Properties predicted by machine learning for real and hypothetical materials (not calculations):

* monoclinic Rb2KYBr6(30-2) surface (space group P2_1/c, No. 14): ML-r²SCAN+rVV10 surface energy 0.26 J/m²
* hexagonal Ti4AsBa6(0001) surface (space group P-6m2, No. 187): ML-r2SCAN meta-GGA surface energy 0.30 J/m²
* cubic Cu3AuI4(110) surface (space group P-43m, No. 215): ML-r²SCAN+rVV10 surface energy 0.20 J/m²
* monoclinic Cd2HfTiN4(91-1) surface (space group Cc, No. 9): ML-DFT (PBEsol) surface energy 1.43 J/m²
* monoclinic Ag2CdSnTe3Se(010) surface (space group Cm, No. 8): ML-r2SCAN meta-GGA surface energy 0.33 J/m²
* Cu3HgO4 (space group P-43m), (310) surface: ML-r²SCAN+rVV10 surface energy 1.05 J/m²
* Sm2Hf2O7 (space group Fd-3m), (100) surface: ML-r2SCAN meta-GGA surface energy 1.71 J/m²
* tetragonal TlNaMgHgS4(110) surface (space group I-4, No. 82): ML-r2SCAN meta-GGA surface energy 0.41 J/m²
* NaLa2Pd3 (space group Cmcm), (021) surface: ML-r2SCAN meta-GGA surface energy 0.73 J/m²
* BeZnGe2As4 (space group I-42m), (101) surface: ML-r2SCAN meta-GGA surface energy 0.90 J/m²
* hexagonal Ba3RhSe5(10-10) surface (space group P-62c, No. 190): ML-r2SCAN meta-GGA surface energy 0.44 J/m²
* monoclinic SnTh2S5(10-1) surface (space group P2_1/c, No. 14): ML-r²SCAN+rVV10 surface energy 0.61 J/m²